{"formula": "Ni2CoSe6", "sg": "P-3", "xc": "ML-r2SCAN", "magnitude of the spin polarization at the Fermi level [%]": 5.8}
{"formula": "Nd2CoNi3As4", "sg": "P-4m2", "xc": "ML-r2SCAN", "product of resistivity and mean free path [×10⁻¹⁶ Ω m²]": 25.5}
{"formula": "AmBrCl", "sg": "Pnma", "xc": "ML-r2SCAN+rVV10 shifted to the HSE06 gap", "α_direct at λ = 589 nm [per μm]": 0.0}
{"formula": "K2AlSb4S12Cl", "sg": "P1", "xc": "ML-r2SCAN+rVV10", "energy spacing of the two uppermost valence bands [eV]": 0.023}
{"formula": "EuBi2O4Cl", "sg": "P4/mmm", "xc": "ML-r2SCAN", "vibrational free energy at 298 K [meV per atom]": 3}
{"formula": "Sc2Mg2IrIn6", "sg": "P4/mmm", "xc": "ML-r2SCAN", "C33 [GPa]": 118}
{"formula": "P8S9", "sg": "R-3m", "xc": "ML-r2SCAN+rVV10", "bulk modulus B [GPa]": 16}
{"formula": "Na2CoGeO4", "sg": "Pmn21", "case": "at a temperature of 300 K", "xc": "ML-r2SCAN+U", "median heat-carrier speed [km s⁻¹]": 2.74}